Mn3MoN4 (space group Pmn21) / ML-r2SCAN / estimated volume deformation potential of the band gap aV 2.78 eV
trigonal Ba3Ga3Ge2SbO14 (space group P321) / ML-r2SCAN / estimated volume deformation potential of the band gap aV -5.25 eV
rhombohedral Cs4MnCl6 (space group R-3c) / ML-r²SCAN+rVV10 / estimated volume deformation potential of the band gap aV -1.87 eV
monoclinic C9H11ClCu2S10 (space group C2/c) / ML-r²SCAN+rVV10 / estimated volume deformation potential of the band gap aV 0.43 eV
tetragonal SrCa2SnTe4 (space group I4/mmm) / ML-r2SCAN / estimated volume deformation potential of the band gap aV 1.93 eV
NiCrH(PH4) (space group C2/c) / ML-r²SCAN+U / estimated volume deformation potential of the band gap aV 1.51 eV
monoclinic Sc3Zn2B4Rh3O17 (space group C2) / ML-r2SCAN / estimated volume deformation potential of the band gap aV -3.02 eV
Cs2BaCl4 (space group I4/mmm) / ML-r²SCAN+rVV10 / estimated volume deformation potential of the band gap aV -1.11 eV
triclinic CrTi11O20 (space group P-1) / ML-r²SCAN+U / estimated volume deformation potential of the band gap aV 3.08 eV
Ba4CeCr3NiH2O15 (space group P-4) / ML-r²SCAN+U / estimated volume deformation potential of the band gap aV 0.95 eV
LaPaN2Se (space group I4mm) / ML-r2SCAN / estimated volume deformation potential of the band gap aV 0.18 eV
CsYTe3O8 (space group R-3) / ML-r2SCAN / estimated volume deformation potential of the band gap aV 1.12 eV
monoclinic VAs2PO10 (space group Cm) / ML-r²SCAN+rVV10 / estimated volume deformation potential of the band gap aV -0.80 eV
tetragonal GeLiPO (space group P4/nmm) / ML-r2SCAN / estimated volume deformation potential of the band gap aV 0.03 eV
CsY2Li3Te5 (space group I212121) / ML-r²SCAN+rVV10 / estimated volume deformation potential of the band gap aV 2.30 eV
orthorhombic Mg(VO)2(PO4)2 (space group Fdd2) / ML-r²SCAN+U / estimated volume deformation potential of the band gap aV 1.92 eV
trigonal Ge3P4 (space group P31c) / ML-r2SCAN / estimated volume deformation potential of the band gap aV 1.72 eV
monoclinic C7H13GaF3N (space group P21/m) / ML-r²SCAN+rVV10 / estimated volume deformation potential of the band gap aV -1.29 eV
monoclinic MgSb2TeO6 (space group C2) / ML-r2SCAN / estimated volume deformation potential of the band gap aV 1.48 eV
tetragonal ThAgPO (space group P4/nmm) / ML-r2SCAN / estimated volume deformation potential of the band gap aV 2.88 eV
Cr2SiO5 (space group Pnnm) / ML-r2SCAN / estimated volume deformation potential of the band gap aV -1.82 eV
monoclinic KVOF3 (space group C2/m) / ML-r²SCAN+U / estimated volume deformation potential of the band gap aV 0.23 eV
monoclinic CaLaAgS3 (space group C2/m) / ML-r2SCAN / estimated volume deformation potential of the band gap aV 3.61 eV